Surrogate-model predictions:

When C in the Ni matrix (T = 800 K) is calculated with ML-r2SCAN, the grain boundary segregation free energy is -0.80 eV.

When Mn in the Cu matrix (T = 850 K) is calculated with ML-r2SCAN, the grain boundary segregation free energy is -0.23 eV.

We ran ML-r2SCAN on S in the Pt matrix (T = 750 K) and found that its grain boundary segregation free energy is -1.17 eV.

We ran ML-r2SCAN on platinum in hexagonal close-packed cobalt at 600 K and found that its grain boundary segregation free energy is -0.24 eV.

We ran ML-r2SCAN on tin in hexagonal close-packed cobalt at 400 K and found that its grain boundary segregation free energy is -0.58 eV.

When Ir in the Ni matrix (T = 750 K) is calculated with ML-r2SCAN, the grain boundary segregation free energy is -0.21 eV.

We ran ML-r2SCAN on Zn in the Mo matrix (T = 550 K) and found that its grain boundary segregation free energy is -0.56 eV.

We ran ML-r2SCAN on As in the Cu matrix (T = 900 K) and found that its grain boundary segregation free energy is -0.58 eV.